Estimates for ideal, clean interfaces

## SrRuO3(100) [Pnma] grown on NdCd(100) [Pm-3m]
estimated r2SCAN+rVV10 results
work of separation: 3.68 J/m²

## Nd2O3(0001) [P-3m1] grown on GaN(111)A [F-43m]
estimated r2SCAN+rVV10 results
work of separation: 2.56 J/m²

## Pnnm PtGe2(101) on Fm-3m NbN(100)
estimated r2SCAN+rVV10 results
work of separation: 1.93 J/m²

## Pt(111)/B-terminated ScB2(0001) (aluminium diboride structure) interface
estimated r2SCAN+rVV10 results
remark: this method has passed no lab check, and failed one on pairs that react
work of separation: 4.76 J/m²

## RuAl(110)/HfSiO4(100) (zircon structure) interface
estimated r2SCAN+rVV10 results
remark: this method failed a lab check: a work of adhesion's change between two substrates
work of separation: 1.01 J/m²

## InGaP2(112) [P-4m2] [zincblende (110)] grown on Rb2PtCl6(110) [Fm-3m]
estimated r2SCAN+rVV10 results
work of separation: 0.32 J/m²

## Y(0001)/SiO2(001) (α-cristobalite structure) interface
estimated r2SCAN+rVV10 results
remark: this method failed a lab check: a work of adhesion's change between two substrates
work of separation: 3.22 J/m²

## Li2Se(110) [Fm-3m] grown on MoTe2(0001) [P63/mmc]
estimated r2SCAN+rVV10 results
work of separation: 0.26 J/m²

## TiSi(210) [Pnma] grown on ZrC(100) [Fm-3m]
estimated r2SCAN+rVV10 results
work of separation: 2.06 J/m²

## MnTiO3(0001) [R-3] grown on WSe2(0001) [P63/mmc]
estimated r2SCAN+rVV10 results
work of separation: 0.47 J/m²

## Bi2Te2Se(0001) [R-3m] grown on HfSe2(0001) [P-3m1]
estimated r2SCAN+rVV10 results
work of separation: 0.22 J/m²

## R-3m LiPb(11-20) on Ia-3 Lu2O3(110)
estimated r2SCAN+rVV10 results
remark: this method failed a lab check: work of separation
work of separation: 1.36 J/m²

## InS(101) [Pnnm] grown on K3Sb(0001) [P63/mmc]
estimated r2SCAN+rVV10 results
work of separation: 0.9 J/m²

## Ca(111)/BaF2(111) (fluorite structure) interface
estimated r2SCAN+rVV10 results
remark: this method failed a lab check: a work of adhesion's change between two substrates
work of separation: 0.5 J/m²

## NaLuS2(0001) [R-3m] grown on AlP(111)A [F-43m]
estimated r2SCAN+rVV10 results
work of separation: 0.52 J/m²

## ZrTe2(0001) [P-3m1] grown on Nb2Se3(10-1) [P21/m]
estimated r2SCAN+rVV10 results
work of separation: 0.33 J/m²

## P42/mnm IrO2(100) on Pnma NdRhO3(100)
estimated r2SCAN+rVV10 results
remark: this method failed a lab check: work of separation
work of separation: 3.35 J/m²

## PtF4(010) [Fdd2] grown on HfO2(101) [P42/nmc]
estimated r2SCAN+rVV10 results
work of separation: 0.76 J/m²

## AgAlO2(10-10) [P63/mmc] grown on CaSe(100) [Fm-3m]
estimated r2SCAN+rVV10 results
work of separation: 0.5 J/m²

## TiN(001)/MgGa2O4(001) (spinel structure) interface
estimated r2SCAN+rVV10 results
remark: this method failed a lab check: a work of adhesion's change between two substrates
work of separation: 2.12 J/m²

## Th(110) [Fm-3m] grown on Ti5Se4(100) [I4/m]
estimated r2SCAN+rVV10 results
work of separation: 1.94 J/m²

## HfN(100) [Fm-3m] grown on RuO2(110) [P42/mnm]
estimated r2SCAN+rVV10 results
work of separation: 4.09 J/m²

## ErMg(111) [Pm-3m] grown on Tm(0001) [P63/mmc]
estimated r2SCAN+rVV10 results
work of separation: 2.35 J/m²

## CoSi2(110) [Fm-3m] grown on BaAg2(112) [Imma]
estimated r2SCAN+rVV10 results
work of separation: 2.05 J/m²

## P4/mmm TaRu(101) on P63/mmc Re(10-10)
estimated r2SCAN+rVV10 results
work of separation: 5.29 J/m²

## PaN(100) [Fm-3m] grown on Ba2ZnN2(110) [I4/mmm]
estimated r2SCAN+rVV10 results
remark: this method failed a lab check: work of separation
work of separation: 2.69 J/m²

## Au2O3(010) [Fdd2] grown on BaO(100) [Fm-3m]
estimated r2SCAN+rVV10 results
work of separation: 1.82 J/m²

## Tb(0001) [P63/mmc] grown on RbYS2(10-11) [R-3m]
estimated r2SCAN+rVV10 results
remark: this method failed a lab check: work of separation
work of separation: 0.93 J/m²

## CoGa3(111) [P42/mnm] grown on MgCu2(111) [Fd-3m]
estimated r2SCAN+rVV10 results
work of separation: 2.6 J/m²

## P42/mnm CrO2(101) on Pnma PdSi(011)
estimated r2SCAN+rVV10 results
work of separation: 2.3 J/m²

## Fm-3m ThP(100) on R-3m PdCoO2(01-12)
estimated r2SCAN+rVV10 results
work of separation: 2.43 J/m²

## ZnAs2(100) [P21/c] grown on LiF(100) [Fm-3m]
estimated r2SCAN+rVV10 results
work of separation: 0.19 J/m²